Surrogate-model predictions

TmAu(100) on a Fe₃Al₂Si₄(010) substrate | surrogate r2SCAN+rVV10 | ideal work of separation (W_sep): 3.32 J m-2
PtCoO₂(011̄2) on a ThGe(100) substrate | surrogate r2SCAN+rVV10 | ideal work of separation (W_sep): 2.59 J m-2